{"formula": "AgCd2AlS4", "sg": "I-42m", "case": "Li on Cd's site, in the growth that favours it most", "xc": "ML-r2SCAN with HSE06 band edges", "remark": "further charges may be stable", "formation energy with the Fermi level at midgap [eV]": 0.23}
{"formula": "Mg2K2SC3", "sg": "C2", "case": "Nd on Mg's site", "xc": "an ML model of the study of a defect (r2SCAN+rVV10, against HSE06's band edges)", "remark": "further charges may be stable", "defect formation energy E_f (EF at midgap, most favorable chemical potentials) [eV]": 1.37}
{"formula": "alpha-CdP2", "case": "S_P defect", "xc": "an ML model of the study of a defect (r2SCAN, against HSE06's band edges)", "remark": "further charges may be stable", "defect formation energy E_f (EF at midgap, most favorable chemical potentials) [eV]": 1.42}
{"formula": "CsAlSe2", "sg": "I-42d", "case": "Cs vacancy, in the growth that favours it most", "xc": "ML-r2SCAN+rVV10 with HSE06 band edges", "remark": "further charges may be stable", "formation energy with the Fermi level at midgap [eV]": -0.26}
{"formula": "Nb2Pd3Se8", "sg": "Pbam, No. 55", "case": "Cr_Nb defect, at the defect's most favorable μ limit", "xc": "ML-r2SCAN with HSE06 band edges", "remark": "further charges may be stable", "formation energy with the Fermi level at midgap [eV]": 0.92}
{"formula": "BaSnO3", "sg": "Pm-3m", "case": "interstitial H, in the growth that favours it most", "xc": "ML-r2SCAN with HSE06 band edges", "remark": "further charges may be stable", "formation energy with the Fermi level at midgap [eV]": -0.06}
{"formula": "C9H14N2O2S", "sg": "P-1, No. 2", "case": "O_i defect, at the defect's most favorable μ limit", "xc": "ML-r2SCAN with HSE06 band edges", "remark": "further charges may be stable", "formation energy with the Fermi level at midgap [eV]": 1.70}
{"formula": "GeSi2O6", "sg": "C2/c", "case": "C on O's site, in the growth that favours it most", "xc": "ML-r2SCAN with HSE06 band edges", "remark": "further charges may be stable", "formation energy with the Fermi level at midgap [eV]": 4.69}
{"formula": "Ag2CdGeS4", "sg": "Pna21, No. 33", "case": "F_Ge defect", "xc": "an ML model of the study of a defect (r2SCAN, against HSE06's band edges)", "remark": "further charges may be stable", "defect formation energy E_f (EF at midgap, most favorable chemical potentials) [eV]": 2.01}
{"formula": "Sb2O3", "sg": "Pccn", "case": "interstitial H, in the growth that favours it most", "xc": "ML-r2SCAN with HSE06 band edges", "remark": "further charges may be stable", "formation energy with the Fermi level at midgap [eV]": 0.72}
{"formula": "PdGeS3", "sg": "C2/m", "case": "Cl on S's site, in the growth that favours it most", "xc": "ML-r2SCAN+rVV10 with HSE06 band edges", "remark": "further charges may be stable", "formation energy with the Fermi level at midgap [eV]": 0.96}
{"formula": "Al2BiSb", "sg": "I-42d", "case": "interstitial Te, in the growth that favours it most", "xc": "ML-r2SCAN+rVV10 with HSE06 band edges", "remark": "further charges may be stable", "formation energy with the Fermi level at midgap [eV]": 3.04}